Estimated by a model fitted to DFT

Calculations on cubic LaSn₃(100) covered by cubic SrHg(111) with ML-r2SCAN+rVV10 yield a separation work of 1.47 J/m2. Calculations on Fd-3m LuIr2(100) on Fd-3m HfW2(100) with ML-r2SCAN+rVV10 yield a separation work of 6.55 J/m2. With ML-r2SCAN+rVV10, we obtain for hexagonal Tm(0001) covered by hexagonal PtSn(101̄0) a separation work of 3.22 J/m2. With ML-r2SCAN+rVV10, we obtain for cubic YNi₂(100) covered by tetragonal TiAl(001) a separation work of 3.72 J/m2. Calculations on hexagonal GdInO₃(101̄0) covered by orthorhombic BaTiO₃(100) with ML-r2SCAN+rVV10 yield a separation work of 1.94 J/m2. Calculations on hexagonal Mg(0001) covered by cubic Ti₃InN(110) with ML-r2SCAN+rVV10 yield a separation work of 2.15 J/m2. With ML-r2SCAN+rVV10, we obtain for tetragonal SrMoO₄(112) covered by tetragonal Pt₂Si(101) (remark: this method failed a lab check: work of separation) a separation work of 0.67 J/m2. With ML-r2SCAN+rVV10, we obtain for I41md TaAs(103) on P4/mmm FePt(001) a separation work of 3.65 J/m2. Calculations on rhombohedral GaF₃(101̄4) covered by rhombohedral PtCoO₂(0001) with ML-r2SCAN+rVV10 (remark: this method failed a lab check: work of separation) yield a separation work of 2.26 J/m2. Calculations on rhombohedral YOF(0001) covered by orthorhombic TiSi(001) with ML-r2SCAN+rVV10 (remark: this method failed a lab check: work of separation) yield a separation work of 0.93 J/m2. Calculations on cubic AlP(110) covered by monoclinic Sr₂Ru₃O₁₀(101̄) with ML-r2SCAN+rVV10 (remark: this method failed a lab check: work of separation) yield a separation work of 2.79 J/m2. Calculations on hexagonal Ti₂AlN(0001) covered by orthorhombic Ni₃B(010) with ML-r2SCAN+rVV10 yield a separation work of 5.68 J/m2. Calculations on cubic YIr₂(100) covered by cubic Fe(110) with ML-r2SCAN+rVV10 yield a separation work of 3.84 J/m2. Calculations on rhombohedral Ba₃V₂O₈(011̄2) covered by cubic HfRu(100) with ML-r2SCAN+rVV10 (remark: this method failed a lab check: work of separation) yield a separation work of 1.33 J/m2. With ML-r2SCAN+rVV10, we obtain for monoclinic Bi₂O₃(010) covered by hexagonal WC(101̄0) (remark: this method failed a lab check: work of separation) a separation work of 0.92 J/m2. Calculations on rhombohedral Bi₂Te₂Se(0001) covered by hexagonal Zr(0001) with ML-r2SCAN+rVV10 (remark: this method failed a lab check: work of separation) yield a separation work of 1.67 J/m2. With ML-r2SCAN+rVV10, we obtain for P-3m1 PtTe2(0001) on C2/m Ni3Sn4(20-1) a separation work of 1.02 J/m2. Calculations on I4/mmm La2BiO2(103) on P-62m SrAs(10-10) with ML-r2SCAN+rVV10 (remark: this method failed a lab check: work of separation) yield a separation work of 1.03 J/m2. With ML-r2SCAN+rVV10, we obtain for Pnnm NiSb2(101) on Immm V3B4(110) a separation work of 2.14 J/m2. Calculations on rhombohedral NaInSe₂(112̄0) covered by tetragonal TiAl(110) with ML-r2SCAN+rVV10 (remark: this method failed a lab check: work of separation) yield a separation work of 1.65 J/m2. Calculations on Cmcm Fe3Al2Si4(010) on Cmc21 K2S3(100) with ML-r2SCAN+rVV10 (remark: this method failed a lab check: work of separation) yield a separation work of 1.91 J/m2. With ML-r2SCAN+rVV10, we obtain for orthorhombic As₂O₅(100) covered by tetragonal SrTiN₂(001) a separation work of 2.14 J/m2. With ML-r2SCAN+rVV10, we obtain for trigonal CaI₂(0001) covered by trigonal Ta₂N(0001) (remark: this method failed a lab check: work of separation) a separation work of 0.24 J/m2. With ML-r2SCAN+rVV10, we obtain for cubic TaIr₃(111) covered by hexagonal NbSi₂(0001) a separation work of 5.2 J/m2.